Estimates from a network trained on simulations for known or invented materials.

| Compound | Symmetry | Case | Functional | Remark | Result |
|---|---|---|---|---|---|
| MgCaTe2 | R3m | - | ML-r2SCAN+rVV10 | - | mean linear thermal expansion at 300 K 9.4 ppm/K |
| Sn3GeO8 | Immm | Sb on Sn's site | ML-r2SCAN with HSE06 band edges | further charges may be stable | transition level above valence band (+1/0) 2.85 eV |
| Ag (111) deposited on BaAl2O4 (10-10), fit 2 | - | - | ML-r2SCAN+rVV10 with HSE06 band edges | this method failed a lab check | electron barrier 2.50 eV |
| ReCoOs2 | Cmcm | (010) face | ML-r²SCAN | - | work function 5.03 eV |